Machine-learning estimates, not calculations

Crystal  Functional  Remark  Work of separation [J/m²]
R$\bar{3}$m B$_6$O(01$\bar{1}$2) covered by P$\bar{3}$m1 Tm$_2$O$_2$S(01$\bar{1}$1)  ML-estimated r2SCAN+rVV10  -  2.3
Pnnm CaCl$_2$(100) covered by P4$_2$/mnm RuO$_2$(110)  ML-estimated r2SCAN+rVV10  this method failed a lab check: work of separation  1.1
I4/mmm Ca$_4$Sb$_2$O(001) covered by Pnma Co$_2$Si(001)  ML-estimated r2SCAN+rVV10  this method failed a lab check: work of separation  1.6
R$\bar{3}$m Bi$_2$Te$_3$(0001) covered by F$\bar{4}$3m GaN(110)  ML-estimated r2SCAN+rVV10  -  0.4
Pnma Ca$_2$SiO$_4$(010) covered by Im$\bar{3}$m Nb(110)  ML-estimated r2SCAN+rVV10  this method failed a lab check: work of separation  1.2
Al(111) on top of Mo$_2$C(111) (ζ-Fe2N type)  ML-estimated r2SCAN+rVV10  this method has passed no lab check, and failed one on pairs that react  3.3
R$\bar{3}$m SrCN$_2$(01$\bar{1}$2) covered by P$\bar{3}$m1 Ag$_2$BaS$_2$(0001)  ML-estimated r2SCAN+rVV10  -  0.7
P-6m2 TaN(10-10) on P42/mnm CoGa3(001)  ML-estimated r2SCAN+rVV10  -  2
Fm$\bar{3}$m CaSe(100) covered by Pca2$_1$ PtGeSe(010)  ML-estimated r2SCAN+rVV10  -  0.6
Pmmn Ag3Sn(001) on P63/mmc Ti(0001)  ML-estimated r2SCAN+rVV10  -  3
I4/mmm Bi$_2$O$_2$Te(101) covered by P4/mmm MnIr(110)  ML-estimated r2SCAN+rVV10  this method failed a lab check: work of separation  1.8
P4$_2$/mnm RuO$_2$(110) covered by R$\bar{3}$m PdCoO$_2$(01$\bar{1}$5)  ML-estimated r2SCAN+rVV10  -  1.8